Estimates, from a fitted model

Columns: ML-estimated static relative permittivity; ML-estimated hardness H [GPa]; ML-estimated melting point [kelvin]; ML-estimated bulk modulus [gigapascals]
SiO1.9S0.1 is 4.5 9.6 1414 41.6
Ca0.65Ba0.35MnO3 is 37 8.1 1816 133
Ta2Cd3NiO9 is 24 7.5 1833 168
Li0.3Ag0.7TaNiO4 is 20 7.8 1650 151
Al0.9Ga0.1N is 9 17.5 2468 206
Mn4ErB3S10 is 13 3.34 1335 66
LiVCaO4 is 9 4.81 1541 71
Zn2Ga3Sn2N7 is 11 11.8 1739 155
RbCr2GaO8 is 7.1 4.24 1037 30.0
Ce0.008YBa2Ti0.008NbO6.032 is 43 7.4 2690 145
Ba5Cr4In6O26 is 12 4.09 1386 66
ZnHg2SeO6 [P-1, No. 2] is 10 2.83 924 55
Be0.09Mg0.91O is 10 9.1 2529 164
Li2CaSnSe4 [Fm-3m, No. 225] is 14 1.65 1180 33.0
DyFeS3 is 20 3.37 1480 81
Cr0.88V0.12O2 is 18 13.5 1704 213
SnGeMo2O7 is 27 7.5 1247 89
Mg0.8Cd0.2F2 is 5.9 3.49 1367 96
Sr3ErNb3O12 is 34 7.0 1878 129
KGaS2 (potassium gallium disulfide) is 9 1.55 1174 31.5
La2Sm2CdO7 is 26 6.9 2067 128
BaGeTeO6 is 9 5.1 1703 97
SrVO2N is 18 6.7 1540 85
Al0.05Ga0.95AgS2 is 8 2.48 1234 66
CeMnNbO6 is 30 8.1 1861 146
Cd3Br5F13 is 6.4 1.27 520 21.8
Gd3IrSb3O14 is 14 8.7 1787 160
SrGe2PbO6 [Cmcm, No. 63] is 15 5.7 1375 82
K2Cd0.25Zn0.75O2 is 9 2.06 1091 46.8
Rb3NaP4O12 is 5.9 2.52 988 34.3
SrCu3Ge4S12 is 10 2.99 1019 40.6
Nd2GeO4 is 18 6.0 1780 104